Estimated by a model fitted to DFT

Ti₅Si₃(101̄0) on YIr₂(110) by ML-r2SCAN+rVV10 → work of separation 5.74 J m⁻²
C2/m TaSb2(20-1) on Cmcm YGe3(021) by ML-r2SCAN+rVV10 → work of separation 1.26 J m⁻²
CrSb(101̄0) on Pd₃Sn(100) by ML-r2SCAN+rVV10 → work of separation 2.51 J m⁻²
Cmc21 MoP2(010) on P63/mmc Mg(10-10) by ML-r2SCAN+rVV10 → work of separation 2.29 J m⁻²
WO₃(001) on CuCl(100) by ML-r2SCAN+rVV10 → work of separation 0.86 J m⁻²
Tb(0001) on Nb₃Au(111) by ML-r2SCAN+rVV10 → work of separation 3.35 J m⁻²
Y₂BiO₂(001) on SrGa₄(112) by ML-r2SCAN+rVV10 → work of separation 1.73 J m⁻²
Hf(101̄0) on SrS₂(001) by ML-r2SCAN+rVV10 (remark: this method failed a lab check: work of separation) → work of separation 3.31 J m⁻²